Machine-learning estimates, not calculations

Compound, Space group, Case, Theory, Result
wurtzite AlN, -, one Zr atom in place of a host Al atom directly beside a single I atom replacing N, ML-estimated HSE06, reaction energy gain for I_N(0) + Zr_Al(-1) → I_N–Zr_Al(-1) 1.33 eV
tungstenite (WS2), P63/mmc, nearest-neighbour pair of Re substituting for W and F at an interstitial site, ML-HSE06, binding energy for E_F pinned at mid-gap 0.4 eV
orthorhombic Si2N2O, -, Se at a site normally held by N adjacent to interstitial C, ML-predicted HSE06, pair binding energy (Se_N(+1) + C_i(-1) → Se_N–C_i(0)) 1.69 eV
cubic BN, -, Nb at a site normally held by B directly beside a single Y atom replacing B, ML-HSE06, defect-pair binding energy for Nb_B(+1) + Y_B(0) → Nb_B–Y_B(+1) 0.64 eV